Compound	Functional	Remark	Electron barrier [eV]
Ta<sub>0.6</sub>P<sub>0.4</sub>O<sub>2.5</sub>/SiGe<sub>3</sub>	ML-r2SCAN with hybrid band edges	a learned potential made the glass; this method failed a lab check	1.51
Sr<sub>0.4</sub>Ca<sub>0.6</sub>Se/ML MoS<sub>2</sub>	ML-r2SCAN with hybrid band edges	a learned potential made the glass; this method failed a lab check	2.47
Zr<sub>0.3</sub>Ti<sub>0.7</sub>O<sub>2</sub>/Si	ML-r2SCAN with hybrid band edges	a learned potential made the glass; this method failed a lab check	0.25
Sr<sub>0.6</sub>Al<sub>0.4</sub>O<sub>1.2</sub>/ML MoS<sub>2</sub>	ML-r2SCAN with hybrid band edges	a learned potential made the glass; this method failed a lab check	3.45
Nb<sub>0.5</sub>P<sub>0.5</sub>O<sub>1.71</sub>N<sub>0.19</sub>/AlGaAs<sub>2</sub>	ML-r2SCAN with hybrid band edges	a learned potential made the glass; this method failed a lab check	0.30
Sr<sub>0.6</sub>Hf<sub>0.4</sub>O<sub>1.4</sub>/3C-SiC	ML-r2SCAN with hybrid band edges	a learned potential made the glass; this method failed a lab check	2.66
Sc<sub>2</sub>O<sub>3</sub>/Ge	ML-r2SCAN with hybrid band edges	a learned potential made the glass; this method failed a lab check	2.59
Ho<sub>2</sub>O<sub>3</sub>/InP	ML-r2SCAN with hybrid band edges	a learned potential made the glass; this method failed a lab check; 4f levels left out	2.21
amorphous Ho0.6Hf0.4O1.7 on 4H-SiC	ML-r2SCAN with hybrid band edges	a learned potential made the glass; this method failed a lab check; 4f levels left out	0.33
CaMgO<sub>2</sub>/ML MoTe<sub>2</sub>	ML-r2SCAN with hybrid band edges	a learned potential made the glass; this method failed a lab check	2.66
Er<sub>0.5</sub>Zn<sub>0.5</sub>O<sub>0.91</sub>N<sub>0.23</sub>/ML MoS<sub>2</sub>	ML-r2SCAN with hybrid band edges	a learned potential made the glass; this method failed a lab check; 4f levels left out	1.88
La<sub>0.7</sub>Si<sub>0.3</sub>O<sub>0.66</sub>N<sub>0.66</sub>/GaN	ML-r2SCAN with hybrid band edges	a learned potential made the glass; this method failed a lab check	1.10
TmN/GaN	ML-r2SCAN with hybrid band edges	a learned potential made the glass; this method failed a lab check; 4f levels left out	0.20
amorphous Ta0.7In0.3O1.34N0.57 on 4H-SiC	ML-r2SCAN with hybrid band edges	a learned potential made the glass; this method failed a lab check	-0.50
amorphous GeO2 on InAs	ML-r2SCAN with hybrid band edges	a learned potential made the glass; this method failed a lab check	2.25
amorphous Si0.6Ba0.4O1.6 on Ga2AsP	ML-r2SCAN with hybrid band edges	a learned potential made the glass; this method failed a lab check	2.19